Machine-learning estimates (not simulated directly):

We ran ML-r2SCAN meta-GGA on tetragonal CuHg₂BS₄ (space group I-4, tetragonal) and found that its shear modulus μ is 28.6 GPa.